None of the values below was calculated or measured; each is a machine-learned estimate of what the named method would yield. Some random noise has been added.

Evaluating the pair binding energy (neutral defects, isolated defects minus complex) for Nb on Si's site next to vanadium on Ge's site in zinc-blende SiGe (F-43m, an ordered alloy) with ML-predicted DFT-HSE06 gives 1.2 eV.
With exchange and correlation described by ML-predicted DFT-HSE06, the incremental interstitial binding energy for the complex formed when interstitial chromium joins the Be4V complex in diamond-cubic Ge (Fd-3m) (remark: all defects neutral) is 1.47 eV.
If ML-predicted DFT-HSE06 is used for a dopant-vacancy complex of composition As2ZnV in Ge, the resulting total binding energy (fully separated minus clustered, neutral charge states throughout) is about 3.97 eV.
If ML-predicted DFT-HSE06 is used for a substitutional Ag atom neighboring C at an interstitial site (Ag_Si–C_i) in diamond cubic silicon, the resulting binding energy Eb (neutral pair from neutral constituents, positive means attraction) is 1.5 eV.
